Al0.0625Ga0.9375Sb/In0.625Ga0.375As0.625Sb0.375 on GaSb(001) was studied in ML-HSE06+SOC (remark: this method failed a lab check), where its E<sub>c</sub>(In<sub>0.625</sub>Ga<sub>0.375</sub>As<sub>0.625</sub>Sb<sub>0.375</sub>) - E<sub>c</sub>(Al<sub>0.0625</sub>Ga<sub>0.9375</sub>Sb) equals -0.69 eV.

Within ML-HSE06+SOC, In0.125Al0.875P/GaAs0.0625P0.9375 on In0.125Al0.875P(001) (remark: this method failed a lab check) is found to have an E<sub>c</sub>(GaAs<sub>0.0625</sub>P<sub>0.9375</sub>) - E<sub>c</sub>(In<sub>0.125</sub>Al<sub>0.875</sub>P) of 0.38 eV.